Surrogate-model predictions

Within ML-HSE06, the S_O-Te_O pair in polar orthorhombic HfO2 (remark: shallow levels aren't counted) is found to have a position of the +6/+4 level above the VBM of 1.04 eV.
Within ML-predicted HSE06, K substituting for Ga next to Mn on the Ga site in wurtzite GaN (space group P63mc) (remark: shallow levels aren't counted) is found to have a ε(-2/-3) − E_V of 2.99 eV.
Within ML-estimated HSE06, a P atom occupying a Te site paired with a C_i interstitial in zinc-blende ZnTe (remark: shallow levels aren't counted) is found to have a thermodynamic +1/-1 level above the valence band of 0.85 eV.
Within ML-estimated HSE06, a single Zr atom replacing In next to the Ga vacancy in In0.5Ga0.5As, with In and Ga in alternate (001) planes (the real alloy is mostly random) (remark: shallow levels aren't counted) is found to have a 0/-1 level, VBM-referenced of 0.07 eV.
Within surrogate HSE06, a complex of Be on the In site and a Ti atom occupying an In site in bixbyite In2O3 (remark: shallow levels aren't counted) is found to have a transition level for +2/+1 relative to the VBM of 0.64 eV.
Substitutional Zn on the Sn site with C at a site normally held by O as its nearest neighbour in rutile SnO2 was studied in surrogate HSE06 (remark: shallow levels aren't counted), where its +5/+4 charge-state transition energy above the VBM equals 0.54 eV.
Within estimated HSE06 hybrid DFT, N substituting for O paired with a vanadium interstitial in monoclinic ZrO₂ (space group P2₁/c, monoclinic) (remark: shallow levels aren't counted) is found to have a (7+/6+) thermodynamic transition level above the valence band edge of 1.03 eV.
Within estimated HSE06, a nearest-neighbor pair of N replacing an O atom and substitutional Ag on the Ga sublattice in beta-Ga2O3 (space group C2/m) (remark: shallow levels aren't counted) is found to have a thermodynamic -2/-3 level above the valence band of 3.56 eV.